{"formula": "Sr2CaGaPd9Pt3Au", "sg": "P2/m", "xc": "ML-r²SCAN", "reflectance (550 nm) [%]": 57.4}
{"formula": "ZnRh3Sb2", "sg": "Imma, No. 74", "xc": "ML-r²SCAN", "reflectance (550 nm) [%]": 48.5}
{"formula": "Zr6TaCu5", "sg": "Immm, No. 71", "xc": "ML-r²SCAN", "reflectance (550 nm) [%]": 54.1}
{"formula": "Sn4Ge4Ir3Au", "sg": "Pca21", "xc": "ML-r2SCAN+rVV10", "reflectance (550 nm) [%]": 51.1}
{"formula": "SrSc2", "sg": "P4/nmm, No. 129", "xc": "ML-r²SCAN", "reflectance (550 nm) [%]": 56.3}
{"formula": "Li2MgIn2Ga10Ag", "sg": "Pm, No. 6", "xc": "ML-r²SCAN", "reflectance (550 nm) [%]": 80.4}
{"formula": "CaMn4Zn4Ga6Sn", "sg": "P-1, No. 2", "xc": "ML-r²SCAN", "reflectance (550 nm) [%]": 60.2}
{"formula": "BaSr2Mg2Au2", "sg": "R-3m, No. 166", "xc": "ML-r²SCAN", "reflectance (550 nm) [%]": 66.0}